Machine-learning estimates, not calculations

{"compound": "monoclinic HfO2", "system": "one Te atom in place of a host O atom adjacent to an extra F atom between lattice sites", "method": "ML-estimated HSE06", "binding energy associated with Te_O(+6) + F_i(0) → Te_O–F_i(+6) [eV]": 1.69}
{"compound": "MgO", "space_group": "Fm-3m", "system": "nearest-neighbor pair of Mg at an O site and substitutional Fe on the Mg sublattice", "method": "surrogate HSE06", "binding energy for E_F pinned at mid-gap [eV]": 1.72}
{"compound": "beta-SiC", "system": "F_C-N_Si pair", "method": "ML-HSE06", "binding energy in the neutral charge state [eV]": 2.77}
{"compound": "quartz (SiO2)", "space_group": "P3221", "system": "C-on-Si substitution with Sr on the Si sublattice as its nearest neighbour", "method": "ML-predicted HSE06", "complex binding energy for total charge +2 [eV]": 1.8}
{"compound": "diamond cubic Si", "space_group": "Fd-3m", "system": "Fe_i-H_i pair", "method": "ML-estimated HSE06", "binding energy (positive if they attract) (between neutral defects) [eV]": 1.61}
{"compound": "hexagonal GeO2", "system": "Y_Ge substitution beside a chlorine atom occupying an oxygen site", "method": "ML-predicted HSE06", "binding energy of the pair in charge state +2 [eV]": 0.68}
{"compound": "wurtzite ZnO", "system": "nearest-neighbor pair of the O vacancy and Ag in place of one Zn atom", "method": "ML-predicted HSE06", "charge-conserving binding energy for Ag_Zn(-1) + v_O(+2) → Ag_Zn–v_O(+1) [eV]": 1.71}
{"compound": "corundum (Al2O3)", "system": "Cl_O-Ta_Al complex", "method": "ML-predicted HSE06", "binding energy (positive if they attract) (Cl_O(+1) + Ta_Al(+1) → Cl_O–Ta_Al(+2)) [eV]": -0.27}